Estimates, from a fitted model

For each compound: ML-estimated lattice part of the thermal conductivity [W/(m K)]; ML-estimated point of fusion [K]; ML-estimated enthalpy of formation ΔH_f [eV per atom]; ML-estimated shear modulus G [GPa]
LuNi0.4Fe0.6Sb [#216] 2.99 1549 -0.70 48.5
KMgN [#129] 5.6 1218 -0.46 33.0
Zn2YbRu2 5.7 1420 -0.26 45.0
W0.08Ge2Re0.92 3.91 1647 -0.03 113
La6CoTe2 [#189] 1.78 1380 -0.81 21.0
Ga2Rh 3.12 1217 -0.57 66
Fe0.4Ru0.6 15.8 1930 0.05 139
Ba0.96Ru3.9F0.1Sb11.94 2.02 1393 -0.35 53
Co0.8Ir0.2As 4.31 1327 -0.31 79
Mg3Al0.95Cd0.05Sb3 1.78 1049 -0.38 18.8
BaFe2N2 7.5 1632 -0.57 53
Na2CdGe 0.90 835 -0.19 15.1
Li0.0075Cu0.0025Bi2Te3 [#166] 0.99 847 -0.17 18.2
SiAg2Te3 0.473 859 -0.13 12.1
Cu0.91Ag0.09InTe2 3.10 1030 -0.32 19.0
Ta0.2025V0.6075CoSb 3.43 1457 -0.28 69
CrSb1.98In0.02 3.16 1124 -0.07 45.5
MgPAg 1.78 1377 -0.42 39.0
BeSnP2 27.9 1393 -0.28 52
SnAl2S4 2.42 1164 -1.07 20.4
Sr3Bi4Ag4 [Immm] 0.86 1110 -0.49 21.4
CdAsAu 1.22 906 -0.10 20.6
RbBaAsS4 0.70 1013 -1.22 9.8
MgZr(NiSb)2 3.48 1474 -0.69 55